Properties predicted by machine learning for materials that may not exist (not simulated directly)

crystal & functional & remark & result \\
\hline
a-Si-Al-La-Y-O-N (cation ratio Si:Al:La:Y = 60:25:10:5, N/(N+O) = 0.06) & an ML model of a learned potential & - & mass density (ρ) 3.0 g/cm³ \\
a-Ba–Mg–Sb–Se (16 at.% Ba, 14 at.% Mg, 6 at.% Sb and 64 at.% Se) & ML-r²SCAN & a learned potential made the glass & static dielectric constant 15 \\